Values estimated by a neural network for materials that may not exist (not calculations):

According to ML-DFT-r2SCAN, a V_Sr[0] center in monoclinic SrSbO3 in C2/m (Sr-rich) has a ΔEf of 6.09 eV.
According to ML-DFT-r2SCAN, the monoclinic SrSc2Nb2As2Au(112) surface in C2/m has a work function Φ of 3.55 eV.
At the ML-r2SCAN with HSE06 band edges level, LaSi2/GaN(0001) (remark: this method failed a lab check) shows an n-type SBH of 0.34 eV.
According to ML-DFT-r2SCAN, tetragonal TmTaMo in I4/mmm has a ħω_p of 3.86 eV.
At the ML-DFT-HSE06 level, monoclinic Ga2Al2GeO8 in C2/m shows an ion-clamped dielectric constant of 3.23.
According to ML-DFT-r2SCAN, a stack with a mixed oxide of terbium (75%) and barium (25%) between amorphous SiO2 and amorphous HfO2 (remark: a learned potential made the glass; this method failed a lab check; the HfO2 is largely crystalline) has a shift in threshold voltage of -0.723 V.
According to ML-HSE06 with spin-orbit coupling where it matters, over all directions, monoclinic Y2HoGe2Rh3O13 in C2 has an effective mass of electrons of 1.73 m_e.
According to ML-DFT-r2SCAN, orthorhombic ordered ScIn0.25Ga0.75 in Pmm2 has a ΔEf of -0.62 eV atom⁻¹.
According to ML-DFT-HSE06, monoclinic C6H6BrNO2 in P2_1/m has a predicted Eg of 3.77 eV.
According to ML-r2SCAN+rVV10, Pm-3m CuAu3(111) grown on Fd-3m C(110), coincidence cell 2 (remark: this method failed a lab check) has a work of interfacial separation of 2.53 J m⁻².
At the ML-DFT-r2SCAN level, Y2Cu7Ga3 in P2/m shows a ΔEf of -0.36 eV atom⁻¹.
At the ML-DFT-r2SCAN level, MgAl2C2 in Pnnm shows an average LTC at 300 K excluding isotope scattering, from r2SCAN Boltzmann transport calculations of 19.6 W m⁻¹ K⁻¹.
According to ML-r2SCAN+rVV10, (Ga2O3)0.869(MgO)0.131 glass (remark: a learned potential made the glass) has a density (d) of 5.11 g/cm³.
At the ML-r2SCAN+rVV10 with HSE06 band edges level, monolayer Bi2Te3 on Sn(101) (remark: this method failed a lab check) shows an n-type SBH of -0.65 eV.
At the ML-DFT-r2SCAN level, hexagonal Mg2Au3Ga in P6_3/mmc shows a K0 of 103 GPa.
At the ML-DFT-r2SCAN level, monoclinic ZrPaNbO5 in C2 shows an ion-clamped dielectric constant of 10.9.
At the ML-DFT-r2SCAN level, MgZrCo4 in F-43m shows a K0 of 145 GPa.
At the ML-DFT-r2SCAN level, the hexagonal SmCo3Ni2(21-31) surface in P6/mmm shows a work function Φ of 3.88 eV.
At the ML-DFT-r2SCAN level, largely disordered BaZr on HfO2 (remark: a learned potential made the glass; this method failed a lab check) shows an effective work function of 3.28 eV.
At the ML-r2SCAN+rVV10 level, the β-silicon nitride-type Si3N4(0001)–CoAl(110) interface (remark: this method failed a lab check) shows a work of separation (WoS) of 2.14 J m⁻².
According to ML-DFT-r2SCAN, TiGa3 on GaSb(001) has an interfacial energy per unit area (γ_int) of 1.09 J m⁻².
According to ML-HSE06 with spin–orbit coupling, the InGaP (In content 43.75%)/In0.6875Al0.1875Ga0.125P interface grown on AlAs(001) (remark: this method failed a lab check) has a conduction band offset ΔEc (positive if lower in In0.4375Ga0.5625P) of -0.04 eV.
According to ML-DFT-r2SCAN, tetragonal SrAu3Ge in I4mm has a ΔEf of -0.51 eV atom⁻¹.
At the ML-r2SCAN+rVV10 level, the (101) surface of Ti2Te in I4/mmm shows a surface energy per unit area of 1.32 J m⁻².